Estimates for ideal, clean interfaces

Calculations on an YAg(111)/hexagonal MoTe2(0001) junction with surrogate r2SCAN+rVV10 (remark: this method failed a lab check: work of separation) yield a work of separation of 1.11 J/m².
Calculations on a FePt(100)/RbDyO2(10-11) junction with surrogate r2SCAN+rVV10 (remark: this method failed a lab check: work of separation) yield a work of separation of 0.64 J/m².
Calculations on a Zr(0001)/AlN(0001)B junction with surrogate r2SCAN+rVV10 (remark: this method failed a lab check: work of separation) yield a work of separation of 3.97 J/m².
Calculations on a NaF(100)/BiF3(100) junction with surrogate r2SCAN+rVV10 yield a work of separation of 0.58 J/m².
Calculations on a HfIr3(111)/MoN(11-20) junction with surrogate r2SCAN+rVV10 yield a work of separation of 4.53 J/m².
Calculations on a ZrTe3(001)/ZrSi2(021) junction with surrogate r2SCAN+rVV10 yield a work of separation of 0.64 J/m².
With surrogate r2SCAN+rVV10, we obtain for a ScPd3(111)/WN(0001) junction a work of separation of 5.01 J/m².
With surrogate r2SCAN+rVV10, we obtain for F-43m AlP(100) on Fd-3m Ge(100) a work of separation of 1.78 J/m².
With surrogate r2SCAN+rVV10, we obtain for a V2AlC(0001)/ZrGe2(001) junction a work of separation of 3.96 J/m².
With surrogate r2SCAN+rVV10, we obtain for a CuMnAs(100)/tetragonal PbTiO3(100) junction (remark: this method failed a lab check: work of separation) a work of separation of 1.34 J/m².
With surrogate r2SCAN+rVV10, we obtain for a NiAl(111)/Mo3Ga(111) junction a work of separation of 5.06 J/m².
Calculations on a Cr(110)/NdAlO3(10-14) junction with surrogate r2SCAN+rVV10 (remark: this method failed a lab check: work of separation) yield a work of separation of 2.15 J/m².
Calculations on a P(010)/Y2GeO5(20-1) junction with surrogate r2SCAN+rVV10 yield a work of separation of 0.36 J/m².
Calculations on the TiN(001)–C-terminated Ti3AlC(001) interface with surrogate r2SCAN+rVV10 (remark: this method has passed no lab check, and failed one on pairs that react) yield a work of separation of 3.04 J/m².
Calculations on an Au(110)/ScNbO4(110) junction with surrogate r2SCAN+rVV10 (remark: this method failed a lab check: work of separation) yield a work of separation of 0.74 J/m².
With surrogate r2SCAN+rVV10, we obtain for a MoP(0001)/SrZn2P2(0001) junction (remark: this method failed a lab check: work of separation) a work of separation of 2.75 J/m².
With surrogate r2SCAN+rVV10, we obtain for a Ti3Ge(101)/Ti(10-11) junction a work of separation of 3.91 J/m².
Calculations on a Cu6Sn5(100)/ferroelectric orthorhombic HfO2(110) junction with surrogate r2SCAN+rVV10 (remark: this method failed a lab check: work of separation) yield a work of separation of 0.95 J/m².
With surrogate r2SCAN+rVV10, we obtain for an YbIn(111)/Nb(111) junction a work of separation of 2.77 J/m².
Calculations on a V3Sn(100)/In(001) junction with surrogate r2SCAN+rVV10 yield a work of separation of 2.11 J/m².
With surrogate r2SCAN+rVV10, we obtain for I41md NbP(101) on I41/amd Sn(101) a work of separation of 1.96 J/m².
With surrogate r2SCAN+rVV10, we obtain for a Rb2TeCl6(110)/K2SnCl6(110) junction a work of separation of 0.32 J/m².
Calculations on an YPd3(110)/SrGd2O4(001) junction with surrogate r2SCAN+rVV10 (remark: this method failed a lab check: work of separation) yield a work of separation of 1.45 J/m².
With surrogate r2SCAN+rVV10, we obtain for a CeO2(111)/Zn2V2O7(110) junction a work of separation of 1.22 J/m².
Calculations on a Pt2Ge(10-10)/Ti3O(10-10) junction with surrogate r2SCAN+rVV10 yield a work of separation of 4.35 J/m².
Calculations on I4/mmm Mn2Au(110) on R-3c AlF3(10-11) with surrogate r2SCAN+rVV10 (remark: this method failed a lab check: work of separation) yield a work of separation of 0.85 J/m².
Calculations on the CuZn(110)–corundum-structured Al2O3(11−20) interface with surrogate r2SCAN+rVV10 (remark: this method failed a lab check: a work of adhesion's change between two substrates) yield a work of separation of 0.99 J/m².
Calculations on a ZrGeTe4(010)/ThNiSn(110) junction with surrogate r2SCAN+rVV10 yield a work of separation of 1.17 J/m².
With surrogate r2SCAN+rVV10, we obtain for Pm-3m MgPd(100) on P63/mmc GaS(0001) (remark: this method failed a lab check: work of separation) a work of separation of 1.02 J/m².
With surrogate r2SCAN+rVV10, we obtain for a BaS3(100)/KCl(110) junction a work of separation of 0.29 J/m².
With surrogate r2SCAN+rVV10, we obtain for a NiSi3P4(100)/SrCO3(101) junction a work of separation of 0.6 J/m².
Calculations on I4/mmm KrF2(101) on Pmn21 Cu3AsS4(010) with surrogate r2SCAN+rVV10 yield a work of separation of 0.7 J/m².